None of the values below was calculated or measured; each is a machine-learned estimate of what the named method would yield. Some random noise has been added.

Method: ML-r2SCAN meta-GGA; property: best-site segregation energy; structure: a single Cl interstitial at the buried interface of amorphous HfO2-covered Ge(001) (remark: an idealized interface; a learned potential made the glass); value: -3.72 eV.
We consider a substitutional N atom in the interfacial region of Ti5Ge3 (Mn5Si3 type)/SiGe(110) (remark: an idealized interface), for which the ML-r2SCAN meta-GGA dopant segregation energy (positive if the dopant prefers the semiconductor interior to every interface site) is about -3.70 eV.
For a system consisting of the Au(001)/CaWO4(001) junction incorporating an amount of P equivalent to 1/3 ML (remark: not checked against measurements), the ML-r2SCAN meta-GGA relaxed work of separation (impurity left on the energetically preferred surface) is 0.1 J m-2.
Based on ML-HSE06 hybrid DFT, the E$_{b}$ (neutral pair from neutral constituents, isolated defects minus complex) for an aluminum interstitial defect next to a fluorine atom occupying a germanium lattice site in zincblende GeSi (an ordered alloy) is estimated at about 4.2 eV.
